# Estimates from a network trained on simulations (not simulated directly)

Crystal & Functional & Remark & Result \\
\hline
non-crystalline ZrSiAsS (atomic ratio Zr:Si:As:S = 29:5:42:24) & ML-r2SCAN+D3 & a learned potential made the glass & energy of formation -0.97 eV/atom \\
V₂AlC(0001) (P6₃/mmc) on a Si₂HfN₄(100) (Aea2) substrate & ML-r2SCAN+rVV10 with HSE06 band edges & this method failed a lab check & φBn 1.70 eV \\
Os₃Pd on ZrO₂, with 7 O/nm² at the interface & ML-DFT-r2SCAN & a learned potential made the glass; this method failed a lab check & EWF 5.49 eV \\
film of Ta₂AlC on AlGaSb₂(110) & ML-DFT-r2SCAN & - & interfacial energy σ 1.06 J m-2 \\